Throughout this document, values are a machine-learned model's estimates of what the named functional would produce, not calculations or measurements. Some random noise has been added.

In ML-r2SCAN+rVV10, the separation energy per unit area (after relaxation, impurity kept on the side that minimizes the energy) associated with Sn(100) on rock salt-structured NbN(001) with 12.4 atoms of S per square nanometre trapped beneath the film (remark: this method has passed no lab check, and failed one on pairs that react) is about 0.6 J/m2.
For a film of Bi(0001) on B-terminated aluminium diboride-structured HfB2(0001) with 6.3 S atoms per square nanometre at the interface (remark: not checked against measurements), we find the ML-r2SCAN meta-GGA interfacial work of separation to be 0.1 J/m2.
Based on ML-r2SCAN meta-GGA, the relaxed work of adhesion for TiAl(101) deposited over 9.8e14 atoms/cm² of N on Ti-terminated Mn5Si3-structured Ti5Si3(10-11) (remark: not checked against measurements) is estimated at 2.70 J/m2.
With exchange and correlation described by ML-r2SCAN meta-GGA, the relaxed separation work for an overlayer of Cu(001) on zircon-structured HfSiO4(101) with 12.9 atoms/nm² of S at the buried interface (remark: not checked against measurements) is 0.27 J/m2.
The ML-r2SCAN meta-GGA functional places the relaxed work of separation (impurity left on the energetically preferred surface) for Pb(111) on Ti-terminated 211 MAX-structured Ti2AlC(0001) with S at an areal density of 9.7 nm^-2 trapped beneath the film (remark: not checked against measurements) at about 0.77 J/m2.
For a system consisting of the interface between Li(110) and B-terminated aluminium diboride-structured TiB2(0001) containing O at an areal density of 12.6 nm^-2 (remark: not checked against measurements), the ML-r2SCAN meta-GGA relaxed work of separation (impurity left on the energetically preferred surface) is about 0.66 J/m2.
Q: What is the ML-r2SCAN+rVV10 impurity-modified work of separation for the CuAu(101)/C40-structured TaSi2(11-21) stack with 7.8e14 atoms/cm² of Cl between the layers (remark: this method has passed no lab check, and failed one on pairs that react)? A: 0.7 J/m2.
With ML-r2SCAN+rVV10, the relaxed separation work for CrB-structured TaB(111) covered first with a sheet density of 9.8e14 F atoms per cm² and then with La(111) (remark: this method has passed no lab check, and failed one on pairs that react) is 2.1 J/m2.
With the ML-r2SCAN meta-GGA functional, the relaxed film-substrate work of separation for a film of Cr(110) on TiSi-terminated Mn5Si3-structured Ti5Si3(10-11) with H impurities at 9.0e14 cm⁻² at the interface (remark: not checked against measurements) works out to 3.0 J/m2.
[ML-r2SCAN+rVV10] The relaxed separation work (lower of the values for leaving the impurity on the film or on the substrate) for AgMg(110) bonded to ilmenite-structured ZnTiO3(0001) with H impurities at 7.9e14 cm⁻² in between (remark: this method failed a lab check: a work of adhesion's change between two substrates) is 1.4 J/m2.
As for Ag(111) deposited over 6.2 F atoms per square nanometre on HfO2(111) (baddeleyite type) (remark: not checked against measurements), the relaxed separation work with ML-r2SCAN meta-GGA comes out at 1.5 J/m2.
For the relaxed work of separation (cost per unit area of detaching the film, with the impurity on the more favourable face) of a film of Re(0001) on molybdenum disilicide-structured MoSi2(001) with an amount of S equivalent to 0.82 ML at the interface (remark: this method has passed no lab check, and failed one on pairs that react), ML-r2SCAN+rVV10 yields 1.1 J/m2.
Checked the ML-r2SCAN meta-GGA work of separation (relaxed separated slabs minus the joined interface, per unit area, with the impurity on its preferred side) for Bi(0001) deposited over B impurities at 2.4e14 cm⁻² on B-terminated CuAl2-structured W2B(001) (remark: not checked against measurements) and got 1.0 J/m2.
The interfacial work of separation for the W(110)/molybdenum disilicide-structured WSi2(110) boundary decorated with 10.6 atoms of S per square nanometre (remark: not checked against measurements), according to ML-r2SCAN meta-GGA, is 0.64 J/m2.
For Cu(111) on N-terminated TaN(10-12) (tungsten carbide type) with an amount of H equivalent to 1/3 ML trapped beneath the film (remark: this method has passed no lab check, and failed one on pairs that react), ML-r2SCAN+rVV10 gives the relaxed separation work (lower of the values for leaving the impurity on the film or on the substrate) as about 1.6 J/m2.
The short answer is that the ML-r2SCAN meta-GGA work of separation (relaxed, with the impurity staying on whichever surface gives the lower energy) for W(110) on TaN(110) (rock salt type) with F at an areal density of 13.5 nm^-2 trapped beneath the film (remark: not checked against measurements) is about 0.02 J/m2.
ML-r2SCAN meta-GGA predicts the work of separation after relaxation for W(110)/B-type pentoxide-structured Nb2O5(111) with an amount of F equivalent to 1/2 ML between film and substrate (remark: not checked against measurements) to be about 0.5 J/m2.
